These calculated values have been blurred a little, so none is exact

h-BN in P63/mmc, Be on B's site next to C on B's site | approximate HSE | transition level above valence band (0/-1) 4.85 eV